LiO2Pd (001) surface (No. 12); ML-r2SCAN+U+rVV10; ionization potential 3.81 eV
Rb3ScTe3 (No. 12); ML-GW (G₀W₀@r2SCAN); predicted energy gap 3.68 eV
InPb2S5Y (No. 36); ML-DFT-r2SCAN; electron effective mass 0.51 m0
AlAs8Ga2Pd2Zn3 (No. 51); ML-DFT-r2SCAN; E_f -0.32 eV per atom
Zr2MgGe2 (P4/mbm), neutral Zr vacancy, Zr-rich; ML-DFT-r2SCAN; energy of formation 2.96 eV
TiAl(101) in contact with SrO-ended SrTiO3(001); ML-r2SCAN+rVV10 with HSE06 band edges; Schottky barrier to the conduction band 0.04 eV
melt-quenched amorphous MoB (atomic ratio Mo:B = 83:17); ML-DFT-r2SCAN (remark: a learned potential made the glass); formation energy E_f 0.16 eV per atom
Ir6Ru4Sc5Ta4Ti (No. 123); ML-r2SCAN, quasi-harmonic to first order; r²SCAN orientation-averaged coefficient of linear thermal expansion at room temperature 7.1 ×10⁻⁶ K⁻¹
Au(001) in contact with Nb2O5(100); ML-r2SCAN+rVV10 (remark: this method failed a lab check); interfacial cleavage energy 0.65 J m⁻²
Cmmm Nb5B6(010) on P63/mmc Re(10-10), fit 2; ML-r2SCAN+rVV10 (remark: this method failed a lab check); work of separation (WoS) 5.52 J m⁻²
InLa2 (No. 140); ML-DFT-r2SCAN; plasma frequency 2.88 eV
interface of InAlP (In fraction 0.25) with AlGaAs (Al fraction 0.75) on GaAs(110); ML-HSE06 + SOC (remark: this method failed a lab check); conduction-band edge of Al0.75Ga0.25As above that of In0.25Al0.75P 0.23 eV
N2Ti5 (No. 12), neutral N vacancy (VN), in the nitrogen-rich limit; ML-DFT-r2SCAN; energy of formation 4.45 eV
Ca3Ni3(AsO4)4 (P21/c), neutral O vacancy, O-rich; ML-r2SCAN+U; energy of formation 2.38 eV
Ni3Co10O18 (P-3); ML-r2SCAN+U; E_f -1.22 eV per atom
Ba6Hf4IrO36Ta7Tl6 (No. 164); ML-DFT-r2SCAN; hole mass 2.99 m0
palmierite (K2O8PbS2), La incorporated on the Pb sublattice (LaPb); ML-DFT-HSE06 (remark: further charges may be stable); trap level Et − Ev (+/0) 4.80 eV
B3InS4 (20-1) surface (No. 11); ML-r2SCAN+rVV10; ionization potential 5.33 eV
KBaSnTe3 (P-1), (010) surface, from the bulk band edges; ML-DFT-r2SCAN; ionization potential 4.11 eV
SbSe5 (111) surface (No. 10); ML-r2SCAN+rVV10; surface energy γ 0.20 J m⁻²
Fe(110) in contact with Ta-ended tungsten carbide-type TaN(10−11); ML-r2SCAN+rVV10 (remark: this method failed a lab check); interfacial cleavage energy 4.42 J m⁻²
Fe2Pd6Cu (Fmmm), (001) surface; ML-DFT-r2SCAN; E_vac − EF 4.72 eV
Sn in Ta at 700 K; ML-DFT-r2SCAN; GB segregation free energy -0.44 eV
MgPo (No. 216); ML-DFT-HSE06; ε∞ 6.13